Machine-learning estimates for materials that may not exist (not simulated directly)

With ML-r²SCAN+rVV10, we obtain for the (11-23) surface of AcOCl (R-3) a surface energy of 0.64 J/m². Calculations on the (0001) surface of Cs2Ca(CO3)2 (R-3m) with ML-DFT (r2SCAN) yield a surface energy of 0.22 J/m². With ML-DFT-PBEsol, we obtain for OsAsP(001) (P2/m, no. 10) a surface energy of 1.80 J/m². Calculations on the (0001) surface of Sc2TiSnO6 (P-3) with ML-DFT (r2SCAN) yield a surface energy of 0.06 J/m². With ML-DFT (r2SCAN), we obtain for Ca2UGa6Cu2S12(104) (P-1, no. 2) a surface energy of 0.53 J/m². With ML-DFT (r2SCAN), we obtain for BaCdO2(212) (Pnma, no. 62) a surface energy of 0.86 J/m². With ML-DFT (r2SCAN), we obtain for the (001) surface of BaO2 (C2) a surface energy of 0.33 J/m². With ML-DFT (r2SCAN), we obtain for the (001) surface of TiNiPb (P-4m2) a surface energy of 1.62 J/m². Calculations on RbSc5S8(20-1) (C2/m, no. 12) with ML-r²SCAN+D4 yield a surface energy of 0.46 J/m². Calculations on YNb5Si4(310) (P4/m, no. 83) with ML-DFT (r2SCAN) yield a surface energy of 2.24 J/m². With ML-DFT (r2SCAN), we obtain for BaRhGe3(210) (Pm-3n, no. 223) a surface energy of 0.74 J/m². With ML-r²SCAN+rVV10, we obtain for La3In4W7(10-1) (C2/m, no. 12) a surface energy of 1.44 J/m². With ML-DFT (r2SCAN), we obtain for Li2ZrPoO6(01-15) (R3, no. 146) a surface energy of 1.22 J/m². Calculations on KCrAs2O7(01-1) (P-1, no. 2) with ML-DFT (r2SCAN) yield a surface energy of 0.64 J/m². Calculations on the (11-26) surface of AgAl6 (R-3) with ML-r²SCAN+rVV10 yield a surface energy of 1.05 J/m². With ML-DFT (r2SCAN), we obtain for VFe3Sn6Se6(001) (P1, no. 1) a surface energy of 0.39 J/m².